Approximate values: calculated results with some random noise added.

The approximate r²SCAN+rVV10 with HSE06 band edges number for the p-type Schottky barrier of the Pt(110)/monolayer PtSe₂ junction (remark: this method failed a lab check: a barrier's change between two contacts, against spectra) is about 0.86 eV.
In this work, the p-type Schottky barrier for hexagonal TiB₂(10-12)/cubic CrN(100) (remark: this method failed a lab check: a barrier's change between two metals on one substrate) at the approximate r²SCAN+rVV10 with HSE06 band edges level is 1.2 eV.
The entry for the Re(0001)/monolayer BiOI junction (remark: this method failed a lab check: a barrier's change between two contacts, against spectra) records the approximate r²SCAN+rVV10 with HSE06 band edges p-type Schottky barrier as about 2.68 eV.
With the approximate r²SCAN with hybrid band edges functional, the valence-edge offset (barrier for holes) for a film of a-Si₀.₆P₀.₄O₂.₂ on monolayer WS₂ (remark: a learned potential made the glass; this method failed its lab check) works out to about 4.85 eV.
Using approximate r²SCAN+rVV10 with HSE06 band edges, we find that the p-type Schottky barrier for Cmcm LaRh(001) on Pca21 PtGeSe(010) (remark: this method failed a lab check: a barrier's change between two metals on one substrate) is about 0.51 eV.
For amorphous Hf0.9Ti0.1O2 on 4H-SiC (remark: a learned potential made the glass), approximate r²SCAN with hybrid band edges gives the valence-edge offset (barrier for holes) as 2.10 eV.
The value we adopt for the approximate r²SCAN with HSE06 band edges p-type Schottky barrier of YRh2 on GaSb(001) (remark: this method failed its lab check) is 0.53 eV.
In approximate r²SCAN+rVV10 with HSE06 band edges, the p-type Schottky barrier associated with tetragonal CoGa₃(100)/orthorhombic MgTe₂O₅(110) (remark: this method failed a lab check: a barrier's change between two metals on one substrate) is about 2.39 eV.
What does approximate r²SCAN with HSE06 band edges give for the p-type Schottky barrier of a Ni₂Si contact to BeTe(001) (remark: this method failed a lab check: a barrier's change between two contacts on one III–V crystal; this method failed a lab check: a barrier's change between two nitrides or other such compounds on Si or Ge)? about 0.06 eV.
Based on approximate r²SCAN with HSE06 band edges, the p-type Schottky barrier for a BaGe contact to Si(111) is estimated at about 0.29 eV.
